# Surrogate-model predictions

formula & symmetry & theory & bulk elastic modulus [GPa] \\
\hline
MgGa$_2$S$_4$ (magnesium thiogallate) & C2/c & ML-r²SCAN+rVV10 & 50.5 \\
LaMg6In6 & Immm & ML-r²SCAN & 49.0 \\
TbHoZnPo$_2$S$_2$ & P-1 & ML-r²SCAN & 42.5 \\
Ba$_{10}$Pb$_3$Sb$_3$ & P-62m & ML-r²SCAN+rVV10 & 25.7 \\
FeRh$_4$ & Cmmm & ML-r²SCAN+rVV10 & 260 \\
Ti$_2$SnN & Cmcm & ML-r²SCAN & 139 \\
ordered HgSe$_{0.75}$S$_{0.25}$ & Pmn2$_1$ & ML-r²SCAN+rVV10 & 53 \\
Ba$_2$FeGa$_3$Sn$_4$ & P-4m2 & ML-r²SCAN & 49.2 \\
CaTa$_2$Fe$_4$Pt$_3$ & P4mm & ML-GGA-PBEsol & 168 \\
Ni$_6$SiPo$_2$ & C2/m & ML-r²SCAN & 72 \\
CuTiTaS$_4$ & Imma & ML-r²SCAN+rVV10 & 102 \\
LiCuGa$_2$Se$_4$ & I-4 & ML-r²SCAN & 54 \\